Machine-learning estimates, not calculations

ML-estimated r2SCAN+rVV10 gives I4/mmm WSi2(101) on Pnma MoGe2(001) a work of separation of 3.4 J/m².
ML-estimated r2SCAN+rVV10 gives a film of cubic PmPo(100) on α-CaF₂(111) (remark: this method failed a lab check: work of separation) a work of separation of 0.4 J/m².
ML-estimated r2SCAN+rVV10 gives a film of hexagonal BaAg₅(11-21) on cubic niobium-germanium(100) a work of separation of 2.3 J/m².
ML-estimated r2SCAN+rVV10 predicts that a film of face-centered cubic lead(110) on orthorhombic Sr₂SnS₄(010) (remark: this method failed a lab check: work of separation) has a work of separation of 0.4 J/m².